According to ML-r2SCAN, monoclinic La4Sn2O (space group P21/m, no. 11) has a predicted band gap E_g of 0.0 eV.